Predictions of a model fitted to DFT for materials that may not exist

Ba2ZnO3(130) surface [Cmcm], from the bulk band edges by ML-DFT (r2SCAN) -> ionization potential 3.40 eV
RbBaYSe3 [C2/m], (010) surface, from the bulk band edges by ML-DFT (r2SCAN) -> ionization potential 4.52 eV